HoS(100) (Fm-3m)/MoS2(0001) (P6_3/mmc) interface | ML-r2SCAN+rVV10 with HSE06 band edges (remark: this method failed a lab check; 4f levels left out) | Schottky barrier Φn: 0.42 eV